{"compound": "RbLuMnO3", "space_group": "Cmcm, #63", "method": "ML-r2SCAN+U", "formation energy [eV per atom]": -2.62}
{"compound": "Zr6FeAl2/Si(111) interface", "method": "ML-r2SCAN with HSE06 band edges", "remark": "this method failed a lab check", "electron barrier [eV]": 0.29}
{"compound": "Si20H20Br4O8", "space_group": "P42/m, #84", "method": "ML-r2SCAN+rVV10", "hole mass [m_e]": 1.89}
{"compound": "BaPb2S3", "space_group": "P21/m, #11", "method": "ML-r2SCAN+rVV10", "bulk modulus [GPa]": 46.6}
{"compound": "Li6Zn6Ga6Ag5", "space_group": "P1, #1", "method": "ML-r2SCAN meta-GGA", "shear modulus [GPa]": 32.7}
{"compound": "NaTaO3/Ca0.5Pb0.5Sn0.25Ti0.75O3 on SrTiO3(001)", "method": "an ML model of a dielectric-dependent hybrid + spin-orbit coupling", "remark": "this method failed a lab check", "hole barrier from the first layer into the second [eV]": -1.57}
{"compound": "DyO(NO3)", "space_group": "Pcca", "method": "ML-r2SCANh", "static dielectric constant": 8.9}
{"compound": "Na2CdSiS4", "space_group": "Pmn21, #31", "system": "neutral sodium vacancy defect (v(Na)), sodium chemical potential at its upper limit", "method": "ML-r2SCAN meta-GGA", "formation energy [eV]": 3.41}
{"compound": "Ag(111) on Bi2O3(010) (bismite structure)", "method": "ML-r2SCAN+rVV10 with HSE06 band edges", "electron barrier [eV]": 1.29}
{"compound": "amorphous SiO2/HfO2 interface modified by an oxide layer of 50 at.% Pa and 50 at.% Sr on a cation basis", "method": "ML-r2SCAN meta-GGA", "remark": "a learned potential made the glass; this method failed a lab check; the HfO2 is largely crystalline", "threshold shift [V]": -0.563}
{"compound": "a-Tb2O3/GaAs interface", "method": "ML-r2SCAN with hybrid band edges", "remark": "a learned potential made the glass; this method failed a lab check; 4f levels left out", "electron barrier [eV]": 1.61}
{"compound": "amorphous Ta46Nb32Hf12Al10 oxide", "method": "ML-r2SCAN+rVV10", "remark": "a learned potential made the glass", "Young's modulus [GPa]": 86}